| formula | method | remark | formation energy [eV per atom] |
|---|---|---|---|
| glassy Al₀.₈₆Si₀.₁₄O₀.₆₁N₀.₆₄ | ML-r2SCAN+rVV10 | a learned potential made the glass | -2.17 |
| glassy N₃₄Si₂₅H₂₁B₂₀ (2.492 g/cm3) | ML-r2SCAN+rVV10 | a learned potential made the glass | -0.57 |